Estimates for ideal, clean interfaces

[ML-predicted r2SCAN+rVV10] film of InAs(111)A [F-43m] on ThCl₄(100) [I4₁/amd]: ideal work of separation = 0.37 J m⁻²
[ML-predicted r2SCAN+rVV10] film of ScF₃(110) [Pm-3m] on Bi₂OS₂(001) [P4/nmm]: ideal work of separation = 0.32 J m⁻²
[ML-predicted r2SCAN+rVV10] film of K₂Te(110) [Fm-3m] on MgV₂O₆(001) [C2/m]: ideal work of separation = 0.51 J m⁻²
[ML-predicted r2SCAN+rVV10] film of Mo₃Al₂C(100) [P4₁32] on ZrIr₃(111) [Pm-3m]: ideal work of separation = 4.71 J m⁻²